Estimated by a model fitted to DFT

tetragonal Ti₅Se₄ (100)/cubic Si (110); estimated r2SCAN+rVV10 (remark: this method failed a lab check: work of separation); work of separation 1.38 J/m²
B₂O₃ (011̄1)/Ru (0001) interface; estimated r2SCAN+rVV10 (remark: this method failed a lab check: a work of adhesion's change between two substrates); work of separation 0.55 J/m²
Pm-3m SrZrO3(110) on Pnma Sr3SiO(100); estimated r2SCAN+rVV10; work of separation 0.75 J/m²
hexagonal MoTe₂ (0001)/zinc-blende AlSb (110); estimated r2SCAN+rVV10; work of separation 0.2 J/m²
cubic SrTl (100)/cubic LiZn (100); estimated r2SCAN+rVV10; work of separation 1.53 J/m²
Fm-3m Rh(100) on P-421m BaTe3(100); estimated r2SCAN+rVV10 (remark: this method failed a lab check: work of separation); work of separation 2.72 J/m²
kagome CoSn (101̄0)/cubic ZrN (100); estimated r2SCAN+rVV10; work of separation 2.39 J/m²
Pmn21 Cu2CdSiS4(010) on R-3m RbSmSe2(0001); estimated r2SCAN+rVV10; work of separation 0.28 J/m²